Machine-learning estimates for known or invented materials (not first-principles results).

When NbGaC<sub>2</sub>O<sub>6</sub> [R-3, #148] is calculated with ML-r2SCAN+U, the hole mass is 2.91 m_0.

We ran ML-DFT-r2SCAN on MgGa2SiAs4 [I-42m] and found that its hole mass is 0.44 m_0.

When C<sub>18</sub>H<sub>15</sub>ClN<sub>2</sub>O<sub>2</sub>S [P-1, #2] is calculated with ML-r2SCAN+rVV10, the hole mass is 10.5 m_0.

When Li3Y2BiSe6 [C2/m] is calculated with ML-DFT-r2SCAN, the hole mass is 0.77 m_0.

We ran ML-DFT-r2SCAN on MgSc2HgBi2Se8 [C2/c, monoclinic] and found that its hole mass is 0.70 m_0.

We ran ML-DFT-r2SCAN on Mg<sub>2</sub>As<sub>2</sub>O<sub>5</sub> [P-1, #2] and found that its hole mass is 2.69 m_0.

When Ba<sub>2</sub>SbO<sub>2</sub>SBr [P2<sub>1</sub>/m, #11] is calculated with ML-r2SCAN+rVV10, the hole mass is 2.46 m_0.

We ran ML-DFT-r2SCAN on CaTeO<sub>4</sub> [P2<sub>1</sub>/c, #14] and found that its hole mass is 3.22 m_0.

When NbCs<sub>2</sub>I<sub>5</sub>Br [I4mm, #107] is calculated with ML-r2SCAN+rVV10, the hole mass is 7.8 m_0.

We ran ML-r2SCAN+rVV10 on C<sub>3</sub>H<sub>3</sub>F<sub>3</sub>KNO<sub>3</sub>S [P2<sub>1</sub>/c, #14] and found that its hole mass is 20.4 m_0.

When NaYBr<sub>4</sub> [C2/m, #12] is calculated with ML-r2SCAN+rVV10, the hole mass is 1.67 m_0.

We ran ML-r2SCAN+U on NbAlO<sub>4</sub> [P-1, #2] and found that its hole mass is 5.4 m_0.

We ran ML-DFT-r2SCAN on ZrCa<sub>2</sub>KO<sub>6</sub> [R3, #146] and found that its hole mass is 11.4 m_0.

When MoCa<sub>3</sub>O<sub>5</sub> [P-1, #2] is calculated with ML-r2SCAN+rVV10, the hole mass is 5.9 m_0.

When CH<sub>8</sub>BLiN<sub>2</sub>Se [C2/c, #15] is calculated with ML-r2SCAN+rVV10, the hole mass is 4.2 m_0.

When Mo<sub>2</sub>NaRb<sub>3</sub>O<sub>8</sub> [P-3m1, #164] is calculated with ML-DFT-r2SCAN, the hole mass is 8.2 m_0.

We ran ML-r2SCAN+rVV10 on CaScSn2I7O [P3] and found that its hole mass is 1.03 m_0.

When Zr<sub>2</sub>Sc<sub>2</sub>O<sub>7</sub> [C2/m, #12] is calculated with ML-DFT-r2SCAN, the hole mass is 2.74 m_0.

We ran ML-r2SCAN+rVV10 on BiSr<sub>4</sub>LiTe<sub>3</sub> [Pnma, #62] and found that its hole mass is 0.63 m_0.

We ran ML-r2SCAN+rVV10 on BiSnTe<sub>3</sub> [P2<sub>1</sub>2<sub>1</sub>2<sub>1</sub>, #19] and found that its hole mass is 0.63 m_0.

We ran ML-r2SCAN+U on Cr<sub>2</sub>GaBiSr<sub>2</sub>O<sub>7</sub> [I-43m, #217] and found that its hole mass is 8.9 m_0.

We ran ML-DFT-r2SCAN on CrScS<sub>3</sub> [Pnma, #62] and found that its hole mass is 1.07 m_0.

We ran ML-r2SCAN+rVV10 on Ca<sub>4</sub>Te<sub>3</sub>S [Pmn2<sub>1</sub>, #31] and found that its hole mass is 1.43 m_0.

We ran ML-DFT-r2SCAN on β1-ThK<sub>2</sub>F<sub>6</sub> and found that its hole mass is 10.5 m_0.

When MnCa<sub>2</sub>F<sub>6</sub> [I4/mmm, #139] is calculated with ML-r2SCAN+U, the hole mass is 10.8 m_0.

We ran ML-DFT-r2SCAN on NaTlS2 [R-3m] and found that its hole mass is 1.13 m_0.

We ran ML-r2SCAN+rVV10 on Sc<sub>2</sub>LaCs<sub>3</sub>S<sub>6</sub> [C2/m, #12] and found that its hole mass is 1.05 m_0.

We ran ML-r2SCAN+U on Ni6V2W2O17 [R32] and found that its hole mass is 6.7 m_0.

We ran ML-DFT-r2SCAN on KV<sub>3</sub>O<sub>12</sub>Te<sub>2</sub> [P-1, #2] and found that its hole mass is 3.8 m_0.

When KAg2PrI6 [C2, monoclinic] is calculated with ML-r2SCAN+rVV10, the hole mass is 1.26 m_0.

We ran ML-DFT-r2SCAN on Ag<sub>3</sub>AlYBTe<sub>2</sub>O<sub>4</sub> [C2, #5] and found that its hole mass is 0.65 m_0.

When Ge<sub>2</sub>TeS<sub>6</sub> [P2<sub>1</sub>/c, #14] is calculated with ML-r2SCAN+rVV10, the hole mass is 1.77 m_0.